formula & symmetry & system & method & result \\
\hline
Ti4Co2O & Fd-3m & (311) surface & ML-DFT-r2SCAN & H adsorption energy (r2SCAN) -1.2 eV \\
(001) Ho$_{2}$GeSe surface & #141 & - & ML-RPBE & E$_{ads}$(C) from RPBE 3.2 eV \\
(110) Ru$_{15}$Al$_{16}$ surface & #225 & - & ML-RPBE & RPBE adsorption energy of HCOO -1.5 eV \\
HfZrC2 & R-3m & (0001) surface & an ML model of the study of adsorption in HSE06+D4 (starting from r2SCAN's structures) & ΔE$_{ads}$ of H (HSE06-D4) -1.2 eV \\